Learned estimates of DFT results for known or invented materials (not calculations).

When the (100) face of Bi2ClGaO4 [P21/c] is calculated with ML-r2SCAN, the ionisation energy is 7.15 eV.
When AlLi4Mg2Si [P-4m2] is calculated with ML-r2SCAN, the intrinsic resistivity at 300 K is 12.0 μΩ·cm.
We ran ML-r2SCAN+rVV10 on trigonal CaMg2As2 (10-11) on top of cubic Sr3BiN (110) (remark: this method failed a lab check) and found that its separation work is 0.88 J m-2.
We ran ML-r2SCAN+rVV10 on Cs3Se2TaTe2 [Pnma] (temperature: 300) and found that its isotropic average of the lattice thermal conductivity tensor at 300 K without isotopic disorder (phonon Boltzmann equation, r2SCAN meta-GGA) is 0.240 W/m·K.
We ran ML-r2SCAN with HSE06 band edges on a film of AuSn on ZnO (0001) (remark: this method failed a lab check) and found that its φBn is -0.15 eV.
When Tc on amorphous HfO2 is calculated with ML-r2SCAN (remark: a learned potential made the glass; this method failed a lab check), the effective work function is 4.08 eV.
We ran ML-HSE06 on a sulfur-on-indium antisite defect in As3In5S3 [Pmm2] (remark: further charges may be stable) and found that its ε(1−/0) − Ev is 0.63 eV.
We ran ML-r2SCAN on Pd6ScZr [Fm-3m] and found that its incompressibility is 175 GPa.
When a neutral yttrium vacancy in Al8CuY4Zn3 [I4/mmm] (Y-rich conditions) is calculated with ML-r2SCAN, the formation energy is 3.15 eV.
We ran ML-r2SCAN on barium dissolved at low concentration in fcc Cu and found that its impurity solution energy relative to its pure element is 4.31 eV.
When Br2Sr3Te2 [R-3m] is calculated with ML-r2SCAN+rVV10, the shear modulus is 12.9 GPa.
When the (0001) face of O6RbRh3 [P63/m] is calculated with ML-r2SCAN, the Ead of Cl using r²SCAN is 0.22 eV.